Wherever a method is named below, the value is a machine-learned estimate of what it would give, not a calculation or measurement. Some random noise has been added.

The ML-estimated r2SCAN meta-GGA result for the interfacial work of separation (both surfaces relaxed, impurity retained by the one that binds it more strongly) of the interface between rhodium(111) and Ta-terminated tantalum nitride (0001) (tungsten carbide type) containing an amount of P equivalent to 1/4 ML (remark: not checked against measurements) is 4.9 J m-2.
The entry for P at a site normally held by Si at the buried interface of amorphous Al0.6Nd0.4O1.5-covered silicon(001) (remark: an idealized interface; a learned potential made the glass) records the ML-estimated r2SCAN meta-GGA bulk-to-interface transfer energy (dopant energy at the best interface site minus that in the semiconductor) as -0.9 eV.
If you need the dopant segregation energy for a single Sb atom replacing Si located at the silicon(001)/lithium boundary (remark: an idealized interface), ML-estimated r2SCAN meta-GGA gives -2.9 eV.
Going by ML-estimated HSE06 hybrid DFT, the binding energy (positive if they attract) (between neutral defects) for an O vacancy paired with substitutional Ba on the Hf site in ordered Hf0.5Zr0.5O2 (Pc, ordered alloy) should be 6.86 eV.
Modelling the iridium monosilicide/silicon(110) heterointerface hosting Ga on the Si sublattice (remark: an idealized interface) with ML-estimated r2SCAN meta-GGA, one finds that the dopant segregation energy (positive if the dopant prefers the semiconductor interior to every interface site) is about -1.0 eV.
Estimated E_bind (energy released on pairing) for neutral defects for a nitrogen–chromium defect pair (N_i–Cr_Al) in θ-alumina (C2/m, #12) (ML-estimated HSE06 hybrid DFT): about 2.2 eV.
[ML-estimated HSE06 hybrid DFT] The binding energy (positive if they attract) (between neutral defects) for the cobalt-zinc pair (Co_Si–Zn_Zr) in zircon (ZrSiO₄) is 1.4 eV.
With the ML-estimated r2SCAN meta-GGA functional, the segregation energy (final minus initial energy as the dopant leaves the semiconductor interior for the best interface site) for interstitial Mn placed at the indium (body-centred tetragonal)-on-silicon(111) interface (remark: an idealized interface) works out to -1.0 eV.
The relaxed adhesion energy (work per area to split the interface, minimized over which surface keeps the impurity) that ML-estimated r2SCAN meta-GGA assigns to the rhenium(0001)/Ta-terminated CuAl2-structured ditantalum boride (001) boundary decorated with H at an areal density of 11.0 nm^-2 (remark: not checked against measurements) is 3.69 J m-2.
For the binding energy (> 0 is attractive) for neutral defects for Ti on B's site next to interstitial Pd in h-BN (P63/mmc), the ML-estimated HSE06 hybrid DFT value is 2.08 eV.
Note that the ML-estimated r2SCAN meta-GGA best-site segregation energy (interface minus semiconductor interior) for an interstitial Zn atom in the interfacial region of Hf5Ge3/SiGe(001) (remark: an idealized interface) is -2.3 eV.
With ML-estimated r2SCAN meta-GGA, the segregation energy (final minus initial energy as the dopant leaves the semiconductor interior for the best interface site) for Er3Si5 (AlB2 type with ordered vacancies) on silicon(110) with the Zn_Si substitutional defect at the interface (remark: an idealized interface) is -1.47 eV.
With the ML-estimated r2SCAN meta-GGA functional, the relaxed work of adhesion for tungsten(110) on orthorhombic perovskite-structured yttrium orthoaluminate (010) with an amount of P equivalent to 1/3 ML where the two meet (remark: not checked against measurements) works out to 1.2 J m-2.
The short answer is that the ML-estimated HSE06 hybrid DFT binding energy (positive if they attract) (between neutral defects) for the Mo–Se complex (MoSi–SeSi) in Si-I is about 1.8 eV.
Note on the H(i)-Al(i) complex in cubic BAs: Eb for neutral pair from neutral constituents (energy released on pairing) with ML-estimated HSE06 hybrid DFT is 1.53 eV.
For a system consisting of the dopant-decorated vacancy In3SnV in α-germanium, the ML-estimated HSE06 hybrid DFT total complex binding energy (summed formation energies of the neutral constituents minus that of the neutral cluster) is 3.7 eV.
Evaluating the binding energy of the complex (neutral pair from neutral constituents, isolated defects minus complex) for a $\mathrm{Li_{i}}$-$\mathrm{Pd_{i}}$ pair in tetragonal SrTiO$_3$ (I4/mcm) with ML-estimated HSE06 hybrid DFT gives 1.30 eV.
For a layer of CuAu(101) on a substrate of silicon carbide (10-10) (4H type) with S impurities at 1.1e15 cm⁻² sandwiched between them (remark: this method failed its lab check), the relaxed film-substrate work of separation at the ML-estimated r2SCAN+rVV10 level of theory is about 0.6 J m-2.
